# Output of a DFT surrogate for possibly hypothetical materials (not calculations)

crystal & symmetry & case & method & remark & result \\
\hline
interface between Au(001) and LaScO$_3$(010) (orthorhombic perovskite type) & - & - & ML-r²SCAN+rVV10 with HSE06 band edges & - & electron barrier 3.88 eV \\
PaSc3Pd12 & P4/mmm & - & ML-r2SCAN & - & predicted band gap 0.00 eV \\
AlCa$_{12}$Si$_3$N$_4$ & P4/mmm, No. 123 & - & ML-r2SCAN & - & mean linear thermal expansion at 300 K 11.9 ppm/K \\
(10-11)-oriented Ge$_2$AsSe$_2$ surface & R-3m, No. 166 & - & ML-r²SCAN+rVV10 & - & work function 4.91 eV \\
ZnCo$_2$Si$_2$ & Pmmn, No. 59 & - & ML-r2SCAN & - & predicted band gap 0.00 eV \\
chalcopyrite-type SnZnSb$_2$ & - & interstitial Sn, in the growth environment that most promotes this defect & ML-r²SCAN+rVV10 with HSE06 band edges & further charges may be stable & formation energy with Fermi level in mid gap 2.46 eV \\
amorphous SiO2/HfO2 with an oxide layer of 75% Ga and 25% In & - & - & ML-r2SCAN & a learned potential made the glass; this method failed a lab check; the HfO2 is largely crystalline & threshold shift 0.047 V \\
amorphous Nb44La39Ta17 oxide & - & - & ML-r²SCAN+rVV10 & a learned potential made the glass & density 5.88 g/cm³ \\
Li2Sm2Ge3 & Cmcm & (010) surface & ML-r2SCAN & - & work function 2.97 eV \\
TiNa$_8$O$_6$ & I-4, No. 82 & - & ML-r2SCAN & - & static dielectric constant 6.7 \\
glassy Zr$_{12.2}$Al$_{9.3}$Hf$_{8.9}$Sr$_{6.7}$O$_{62.9}$ & - & - & ML-r²SCAN+rVV10 & a learned potential made the glass & Young's modulus 116 GPa \\
SnBeAg$_2$S$_4$ & I-4, No. 82 & Br-for-S substitution & ML-DD-RSH-CAM & further charges may be stable & transition level above valence band (0/-1) 2.03 eV \\
Ga$_7$ScSb$_8$ & Cm, No. 8 & Ga-on-Sb antisite & ML-DD-RSH-CAM & further charges may be stable & transition level above valence band (+1/0) 0.02 eV \\
(321)-oriented Si$_6$IrCu surface & Pm-3, No. 200 & - & ML-r2SCAN & - & work function 4.71 eV \\
(001)-oriented Mn$_{19}$Ge$_{12}$ surface & C2, No. 5 & - & ML-r2SCAN & - & adsorption energy of NH3 by r2SCAN -1.08 eV \\
NaCrP$_2$O$_8$ & P-1, No. 2 & - & ML-r²SCAN+U & - & shear modulus 37.3 GPa \\
FeIrTa2O8 & Imm2 & (010) surface & ML-r²SCAN+U & - & surface energy 1.09 J/m² \\
interface between Fe(110) and MgO(110) (rock salt type) & - & - & ML-r²SCAN+rVV10 with HSE06 band edges & - & electron barrier 2.78 eV \\
(11-20)-oriented YbNdO$_3$ surface & P6$_3$cm, No. 185 & - & ML-r2SCAN & 4f levels left out & ionization potential 4.75 eV \\
(11-1)-oriented Ga$_9$Al$_3$ThY$_6$ surface & P2/c, No. 13 & - & ML-r2SCAN & - & work function 3.72 eV \\
1L BiOI contacted by PdBi$_2$ & - & - & ML-r²SCAN+rVV10 with HSE06 band edges & this method failed a lab check & electron barrier -0.48 eV \\
(101)-oriented Pd$_2$SrSb$_2$ surface & P4/nmm, No. 129 & - & ML-r2SCAN & - & work function 3.23 eV \\
Gd2Ge2O7 & Fd-3m & Gd and Ge on each other's sites, charge: 0 & ML-r2SCAN & - & energy to exchange two nearby atoms 4.20 eV \\
amorphous Co83Hf6Ta11 & - & - & ML-r2SCAN & a learned potential made the glass & density 10.85 g/cm³ \\